Rough figures, taken from calculations and perturbed at random

## gallium nitride (GaN), pair made of a fluorine atom occupying a nitrogen lattice site and a carbon atom occupying a gallium lattice site
approximate HSE06 results
binding energy (positive if they attract) (C_Ga(+1) + F_N(+1) → C_Ga–F_N(+2)): 2.06 eV

## alpha-aluminum oxide, zinc atom occupying an aluminum lattice site
approximate HSE06 results
transition level above valence band (+1/0): 0.42 eV